Estimates for ideal, clean interfaces

1. hexagonal Zr5Al3C (10-11) deposited on tetragonal Ta2Ni (211): surrogate r²SCAN+rVV10 work of separation (WoS) 4.25 J/m²
2. cubic SrMg (110) deposited on orthorhombic HfSi (001): surrogate r²SCAN+rVV10 work of separation (WoS) 1.72 J/m²
3. marcasite-type NiSb2 (101) deposited on hexagonal CuS (0001): surrogate r²SCAN+rVV10 work of separation (WoS) 1.05 J/m²
4. rhombohedral LaAlO3 (11-20) deposited on rhombohedral NdAlO3 (10-14): surrogate r²SCAN+rVV10 work of separation (WoS) 3.64 J/m²